According to ML-r²SCAN, PtCoO2/diamond (111) has an interfacial energy of 2.10 J/m².

According to ML-r²SCAN, Au3In on 3C-SiC(001) has an interfacial energy of 1.12 J/m².

At the ML-r²SCAN level, Sc3CoC4/N-terminated diamond (001) shows an interfacial energy of 1.60 J/m².

According to ML-r²SCAN, Nb5Si3/6H-SiC (000-1) has an interfacial energy of 2.46 J/m².

At the ML-r²SCAN level, ZrIr3/4H-SiC (0001) shows an interfacial energy of 1.25 J/m².

At the ML-r²SCAN level, Rh2Sn/InAlP2 (001) shows an interfacial energy of 0.34 J/m².

According to ML-r²SCAN, Sr/H-terminated diamond (001) has an interfacial energy of 0.46 J/m².

At the ML-r²SCAN level, ReO3/Ge (111) shows an interfacial energy of -0.76 J/m².